Surrogate-model predictions

- LaPd₃(110)/AuSn₄(001) stack: surrogate r²SCAN+rVV10 W_sep 2.52 J m⁻²
- LaGa₂(101̄1)/lanthanum dihydride (111) stack: surrogate r²SCAN+rVV10 W_sep 1.38 J m⁻²
- HoHg(100)/platinum(110) stack: surrogate r²SCAN+rVV10 W_sep 5.45 J m⁻²
- Cmcm LaRh(010) on F-43m ZnS(100): surrogate r²SCAN+rVV10 (remark: this method failed a lab check: work of separation) W_sep 1.45 J m⁻²
- arsenic(0001)/scandium diboride (0001) stack: surrogate r²SCAN+rVV10 W_sep 1.84 J m⁻²
- film of copper(001) on Fe2P-type palladium silicide (0001): surrogate r²SCAN+rVV10 (remark: this method has passed no lab check, and failed one on pairs that react) W_sep 2.85 J m⁻²
- R32 Ni3S2(10-11) on I41/a BaMoO4(001): surrogate r²SCAN+rVV10 (remark: this method failed a lab check: work of separation) W_sep 0.84 J m⁻²
- P63/mcm Zr5Al3C(10-10) on Cmc21 Bi2GeO5(110): surrogate r²SCAN+rVV10 (remark: this method failed a lab check: work of separation) W_sep 2.63 J m⁻²